## RbAg4Sn8 [No. 139]
ML-r²SCAN results
bulk modulus: 51.2 GPa

## scandium orthophosphate (ScPO4) [No. 13], (101)-oriented surface
ML-r2SCAN+rVV10 results
VBM depth below vacuum: 7.79 eV